Machine-learning estimates, not calculations

Calculations on the Oᵢ–Zn_Ga center in β-Ga₂O₃ with surrogate hybrid DFT (HSE06) yield a pairing energy (energy released on pairing) for Zn_Ga[-] + Oᵢ[+] -> (Zn_Ga-Oᵢ)[0] of 0.82 eV.
With ML-hybrid DFT (HSE06), we obtain for Ag on Si's site next to interstitial Ni in diamond cubic Si (Fd-3m) (remark: shallow levels aren't counted) a transition level ε(+/0) measured from the VBM of 0.2 eV.
Calculations on the Mg_Al–Cd_Al center in θ-Al₂O₃ with ML-estimated hybrid DFT (HSE06) (remark: shallow levels aren't counted) yield a transition level ε(+/0) measured from the VBM of 0.28 eV.
With ML-hybrid DFT (HSE06), we obtain for the Va_Hf–La_Hf center in polar orthorhombic HfO₂ (Pca2₁) a pairing energy (energy released on pairing) for La_Hf[-] + Va_Hf[2-] -> (La_Hf-Va_Hf)[3-] of 0.44 eV.
With ML-hybrid DFT (HSE06), we obtain for the Zr_Ga–B_Ga center in cubic GaP (remark: shallow levels aren't counted) a transition level ε(+/0) measured down from the CBM of 0.48 eV.
Calculations on the Zr_W–Li_W center in 2H-WSe₂ with ML-predicted hybrid DFT (HSE06) (remark: shallow levels aren't counted) yield a transition level ε(-/2-) measured down from the CBM of 0.61 eV.
Calculations on Mo on Si's site next to interstitial C in 4H-SiC (P63mc) with surrogate hybrid DFT (HSE06) (remark: shallow levels aren't counted) yield a transition level ε(+/0) measured from the VBM of 1.24 eV.
Calculations on the Ca_Si–Ca_Si center in tetragonal ZrSiO₄ (I4₁/amd) with ML-hybrid DFT (HSE06) yield a pairing energy (energy released on pairing) for Ca_Si[2-] + Ca_Si[-] -> (Ca_Si-Ca_Si)[3-] of -0.04 eV.
Calculations on As on Te's site next to P on Te's site in zinc-blende CdTe (F-43m) with ML-predicted hybrid DFT (HSE06) yield a pairing energy (energy released on pairing) for Fermi energy at mid-gap of -0.16 eV.
With ML-estimated hybrid DFT (HSE06), we obtain for the Sn_Zr–In_Zr center in monoclinic ZrO₂ (P2₁/c) a pairing energy (energy released on pairing) for Fermi level at the host's own trapped hole's level of 0.04 eV.
With ML-hybrid DFT (HSE06), we obtain for Ge on Si's site next to interstitial Cu in alpha-quartz SiO2 (P3221) a pairing energy (energy released on pairing) for Ge_Si[0] + Cuᵢ[+] -> (Ge_Si-Cuᵢ)[+] of 0.1 eV.
With ML-hybrid DFT (HSE06), we obtain for the Sr_Ge–Mo_Ge center in rutile GeO₂ (P4₂/mnm) a pairing energy (energy released on pairing) for Fermi energy at the conduction band edge of 0.34 eV.
Calculations on the Cl_N–C_N center in wurtzite GaN with ML-predicted hybrid DFT (HSE06) yield a pairing energy (energy released on pairing) for C_N[-] + Cl_N[2+] -> (C_N-Cl_N)[+] of 1 eV.
With estimated hybrid DFT (HSE06), we obtain for the Feᵢ–Re_W center in tungstenite (WS₂) (P6₃/mmc) a pairing energy (energy released on pairing) for Re_W[0] + Feᵢ[+] -> (Re_W-Feᵢ)[+] of 0.44 eV.
Calculations on Fe on Hf's site next to Lu on Hf's site in HfZrO4 (Pc) (an ordered alloy) with ML-predicted hybrid DFT (HSE06) yield a pairing energy (energy released on pairing) for neutral defects of 0.5 eV.
With ML-predicted hybrid DFT (HSE06), we obtain for Be on Ga's site next to K on In's site in CuAu-I ordered InGaAs2 (P-4m2) (an ordered alloy) a pairing energy (energy released on pairing) for Be_Ga[-] + K_In[-] -> (Be_Ga-K_In)[2-] of 0.08 eV.
Calculations on the Y_La–C_O center in A-La₂O₃ with estimated hybrid DFT (HSE06) yield a pairing energy (energy released on pairing) for Fermi energy at mid-gap of 0.55 eV.
Calculations on the Feᵢ–In_Ga center in zinc-blende GaAs with ML-hybrid DFT (HSE06) yield a pairing energy (energy released on pairing) for In_Ga[0] + Feᵢ[0] -> (In_Ga-Feᵢ)[0] of 0.03 eV.
With ML-estimated hybrid DFT (HSE06), we obtain for the P_Ti–Li_Ti center in antiferrodistortive TiSrO₃ a pairing energy (energy released on pairing) for neutral defects of 3.37 eV.
With ML-predicted hybrid DFT (HSE06), we obtain for migration of the Mn interstitial in rutile TiO₂ (+2 charge state) a migration barrier of 1.17 eV.
Calculations on the Si_Zn–Re_In center in monoclinic ZnGaInO₄ (P2/m) (modeled as an ordered alloy) with ML-hybrid DFT (HSE06) (remark: shallow levels aren't counted) yield a transition level ε(5+/4+) measured down from the CBM of 1.69 eV.
Calculations on the Fe_Mg–Al_Mg center in B1 MgO with ML-predicted hybrid DFT (HSE06) (remark: shallow levels aren't counted) yield a transition level ε(+/0) measured from the VBM of 5.55 eV.
With ML-predicted hybrid DFT (HSE06), we obtain for the Mg_Mo–Be_Mo center in 2H-MoS₂ (remark: shallow levels aren't counted) a transition level ε(2-/3-) measured down from the CBM of 0.41 eV.
With surrogate DFT (r2SCAN), we obtain for migration of the Ru interstitial in diamond-cubic Ge (+1 charge state) a migration barrier of 0.64 eV.